{"formula": "As4Ba2Hf3Ni13O31", "sg": "Cmm2, no. 35", "xc": "ML-r2SCAN+U", "formation enthalpy [eV/atom]": -1.89}
{"formula": "Ti(0001) on ZrO2(101) (tetragonal zirconia structure)", "xc": "ML-r2SCAN+rVV10", "remark": "this method failed a lab check", "interfacial work of separation [J m-2]": 2.87}
{"formula": "manganese oxide Mn4O5", "sg": "Cmcm, no. 63", "case": "vacancy-mediated O self-diffusion, ion charge: -2, path: the easiest", "xc": "ML-r2SCAN+U on a learned potential's paths", "activation barrier for hopping [eV]": 0.70}
{"formula": "ZnxMg1−xS (x = 0.375)/CdS1−xSex (x = 0.375) interface, (001) orientation, at the in-plane lattice constant of GaSb", "xc": "ML-HSE06 + spin-orbit coupling", "remark": "this method failed a lab check", "CBO (CdS0.625Se0.375 − Zn0.375Mg0.625S) [eV]": -1.00}